Output of a DFT surrogate for possibly hypothetical materials (not simulated directly).

ML-DFT-r2SCAN run on tantalum germanium zirconium oxide glass (Ta0.8Ge0.14Zr0.06O2.4) (remark: a learned potential made the glass) finished: zero-frequency dielectric constant = 17
ML-DFT-r2SCAN run on Sb-H-N-C glass (32 at.% H, 20 at.% N and 12 at.% C, balance Sb, 2.032 g/cm3) (remark: a learned potential made the glass) finished: zero-frequency dielectric constant = 17
ML-DFT-r2SCAN run on amorphous Ti62Co38 oxide (remark: a learned potential made the glass) finished: zero-frequency dielectric constant = 25
ML-DFT-r2SCAN run on hafnium zirconium silicon titanium oxide glass (Hf0.7Zr0.12Si0.12Ti0.06O2) (remark: a learned potential made the glass) finished: zero-frequency dielectric constant = 18
ML-DFT-r2SCAN run on aluminum phosphorus silicon oxide glass (P/(Al+P+Si) = 0.3, Si/(Al+P+Si) = 0.19) (remark: a learned potential made the glass) finished: zero-frequency dielectric constant = 5.2
ML-DFT-r2SCAN run on amorphous Se60Ti20Ge11Al9 oxide (remark: a learned potential made the glass) finished: zero-frequency dielectric constant = 10
ML-DFT-r2SCAN run on tellurium titanium oxide glass (Te0.68Ti0.32O2) (remark: a learned potential made the glass) finished: zero-frequency dielectric constant = 24
ML-DFT-r2SCAN run on amorphous Ti60Si40 oxide (remark: a learned potential made the glass) finished: zero-frequency dielectric constant = 12
ML-DFT-r2SCAN run on HfYLaAlON glass (19.7 at.% Hf, 10.5 at.% Y, 6.7 at.% La, 5 at.% Al, 29.1 at.% O and 29.1 at.% N) (remark: a learned potential made the glass) finished: zero-frequency dielectric constant = 22
ML-DFT-r2SCAN run on hafnium zirconium aluminum oxide glass (Zr/(Hf+Zr+Al) = 0.37, Al/(Hf+Zr+Al) = 0.12) (remark: a learned potential made the glass) finished: zero-frequency dielectric constant = 20
ML-DFT-r2SCAN run on tin indium aluminum oxide glass (In/(Sn+In+Al) = 0.3, Al/(Sn+In+Al) = 0.07) (remark: a learned potential made the glass) finished: zero-frequency dielectric constant = 15
ML-DFT-r2SCAN run on amorphous Co67Nb23Y10 oxide (remark: a learned potential made the glass) finished: zero-frequency dielectric constant = 17
ML-DFT-r2SCAN run on titanium gallium indium oxide glass (Ga/(Ti+Ga+In) = 0.17, In/(Ti+Ga+In) = 0.12) (remark: a learned potential made the glass) finished: zero-frequency dielectric constant = 25
ML-DFT-r2SCAN run on amorphous Si58Mg42 oxynitride with 59% N (remark: a learned potential made the glass) finished: zero-frequency dielectric constant = 9
ML-DFT-r2SCAN run on amorphous Si62Ta38 oxide (remark: a learned potential made the glass) finished: zero-frequency dielectric constant = 7.3
ML-DFT-r2SCAN run on amorphous Si78Ba12N10 oxynitride with 36% N (remark: a learned potential made the glass) finished: zero-frequency dielectric constant = 8